Estimates, from a fitted model

compound | ML-estimated fundamental band gap [eV]
La1.9Ce0.1HgSe4 (Pnma, no. 62): 1.6
Y1.25Nd0.75Na0.3O2.92: 5.3
NaSb0.25B0.75Se2 (Fm-3m, no. 225): 2.1
NaGdSe2: 3.0
TbVS2O8 (P21/m, no. 11): 2.7
CsSn0.2Ge0.8Br3: 2.3
Sr7CaSe8: 3.7
C6S: 2.6
TbIn2.6Sb0.4S6: 1.6
Ba5Zr2N6: 1.6
Cs2SeOF4: 5.6
Zn0.99Co0.01I2O6: 3.7
BaIn2GeS6 (P1, no. 1): 2.9
Cr2CdSe7Bi2: 0.60
RuS1.94Te0.01: 1.4
YbH2Cl0.6I0.4O2 (P21/m): 3.7